Machine-learned estimates follow: all values approximate what the named method would give, and none is a calculation or measurement. Some random noise has been added.

Surrogate r²SCAN predicts the segregation energy (best interface site versus semiconductor bulk, negative values favour pile-up) for aluminum substituting for Si at the buried interface of V5Si3-covered SiGe(110) (remark: an idealized interface) to be about -1.3 eV.
Surrogate HSE puts the E_b for neutral pair from neutral constituents (energy cost of separating the pair) for Nb on Ge's site next to interstitial W in diamond-cubic Ge (Fd-3m) at about 1.8 eV.
Surrogate r2SCAN+rVV10 predicts the separation energy per unit area (after relaxation, impurity kept on the side that minimizes the energy) for the Ir(001)/Bi2O3(010) interface after the addition of oxygen at a coverage of 0.19 ML (remark: this method failed a lab check: a work of adhesion's change between two substrates) to be 1.27 J/m2.
The binding energy for neutral defects (positive means attraction) obtained with surrogate HSE for the C–Sc complex (C_Ge–Sc_i) in α-quartz germania (No. 152) is 1.8 eV.
The surrogate r2SCAN+rVV10 result for the relaxed separation energy per unit area of an interface holding fluorine at a coverage of 0.60 ML between W(110) and WSi2(110) (remark: this method has passed no lab check, and failed one on pairs that react) is 1.33 J/m2.
Using surrogate HSE, we find that the binding energy of the added interstitial for diamond-cubic Ge (Fd-3m, cubic) containing the Mo_i defect attached to a vacancy whose nearest neighbours include three Be (remark: all defects neutral) is 2.26 eV.
For the hafnium interstitial attached to a monovacancy with one C substituted in its first shell in Si-I, the trapping energy (energy released when the neutral cluster binds one more neutral interstitial) at the surrogate HSE level of theory is 4.91 eV.
Note that the surrogate r²SCAN work of separation (relaxed separated slabs minus the joined interface, per unit area, with the impurity on its preferred side) for a film of Cr(110) on N-terminated ε-TaN-structured TaN(11-21) with boron at a dose of 8.6e14 cm^-2 at the interface (remark: not checked against measurements) is 3.24 J/m2.
Using surrogate HSE, we find that the binding energy of the complex (neutral pair from neutral constituents, energy cost of separating the pair) for a platinum–niobium defect pair (Pt_Si–Nbᵢ) in diamond cubic silicon is 2.0 eV.
For the impurity-modified work of separation of Au(001) on B-terminated NbB2(0001) with 4.0 sulfur atoms per square nanometre where the two meet (remark: this method has passed no lab check, and failed one on pairs that react), surrogate r2SCAN+rVV10 yields about 1.38 J/m2.
For a system consisting of nitrogen on a host lattice site at an interface site in the Cr3Ga (relaxed from COD 1524415)/Si(111) stack (remark: an idealized interface), the surrogate r²SCAN segregation energy (dopant energy at the best interface site minus that inside the semiconductor) is -2.1 eV.
Surrogate HSE puts the binding energy (positive if they attract) (between neutral defects) for a Pd–Ni defect pair (Pd_Si–Ni_i) in silicon at about 1.3 eV.
Surrogate HSE defect-pair binding energy (all species neutral, positive for attraction) for an added chromium atom on top of the layer next to the phosphorus-on-S substitution in WS2 monolayer: 2.68 eV.
The surrogate HSE prediction for the binding energy E_b (neutral pair from neutral constituents, > 0 is attractive) of Be on Cd's site next to Bi on Cd's site in zinc-blende CdTe (F-43m) is 0.46 eV.
For reference, the surrogate HSE binding energy for an extra titanium atom on the monolayer directly beside silicon at a site normally held by S in WS2 monolayer (remark: all defects neutral) is about 2.6 eV.
